Surrogate-model predictions

formula & method & work of separation [J/m²] \\
\hline
Ru₅Si₃(110) [Pbam]/ZrRu(110) [Pm3̄m] & ML-estimated r²SCAN+rVV10 & 4.34 \\
TbHg(100) [Pm3̄m]/TbZn(111) [Pm3̄m] & ML-estimated r²SCAN+rVV10 & 2.24 \\